# ML estimates for real and hypothetical materials

According to an ML model of a learned potential, As10S90 glass has a density (d) of 2.20 g/cc.

According to an ML model of a learned potential, Si16Se57Sb27 glass has a density (d) of 4.33 g/cc.

According to an ML model of a learned potential, 86.9SiO2-4.7Y2O3-8.4SrO glass (mol%) has a density (d) of 2.62 g/cc.

According to an ML model of a learned potential, Si11Ge7S82 glass has a density (d) of 1.92 g/cc.

According to an ML model of a learned potential, Ge34Al8Te38Se20 glass has a density (d) of 4.92 g/cc.

According to an ML model of a learned potential, amorphous Si57Sc28Al15 oxide has a density (d) of 2.65 g/cc.

At the ML model of a learned potential level, amorphous Si19As27Te54 shows a density (d) of 4.69 g/cc.

According to an ML model of a learned potential, Ga21Ge7S72 glass has a density (d) of 2.68 g/cc.

According to an ML model of a learned potential, 87SiO2-13SrO glass (mol%) has a density (d) of 2.50 g/cc.

According to an ML model of a learned potential, Sb13Si34Se31Te22 glass has a density (d) of 4.01 g/cc.

According to an ML model of a learned potential, amorphous As87Ta13 oxynitride with 14% N has a density (d) of 4.40 g/cc.

At the ML model of a learned potential level, amorphous Si47Y40Al13 oxynitride with 31% N shows a density (d) of 3.88 g/cc.

At the ML model of a learned potential level, Sb25Ge7Ga9Te59 glass shows a density (d) of 5.75 g/cc.

According to an ML model of a learned potential, As26Ge26Te48 glass has a density (d) of 5.18 g/cc.

According to an ML model of a learned potential, 74.2SiO2-17Al2O3-8.8Y2O3 glass (mol%) has a density (d) of 2.75 g/cc.

According to an ML model of a learned potential, 55SiO2-41MgO-4SrO glass (mol%) has a density (d) of 2.64 g/cc.

At the ML model of a learned potential level, 76.5SiO2-16Ta2O5-7.4La2O3 glass (mol%) shows a density (d) of 4.02 g/cc.

According to an ML model of a learned potential, Ge40Sb12Se48 glass has a density (d) of 4.82 g/cc.

At the ML model of a learned potential level, 51.3SiO2-46.2TiO2-2.6Ta2O5 glass (mol%) shows a density (d) of 3.14 g/cc.

According to an ML model of a learned potential, amorphous Si86La14 oxynitride with 23% N has a density (d) of 3.09 g/cc.

At the ML model of a learned potential level, Ta0.6Si0.34La0.06O1.135N0.757 glass shows a density (d) of 6.09 g/cc.

According to an ML model of a learned potential, Si11Ge3Se86 glass has a density (d) of 3.74 g/cc.

According to an ML model of a learned potential, Si0.61Ta0.35Ti0.04O1.664N0.341 glass has a density (d) of 4.19 g/cc.

At the ML model of a learned potential level, 61.1SiO2-27.8TiO2-6.1Ta2O5-5Y2O3 glass (mol%) shows a density (d) of 3.39 g/cc.